At the ML-r²SCAN level, tetragonal PtAu2 (space group I4/mmm) shows a density of 19 g/cm³.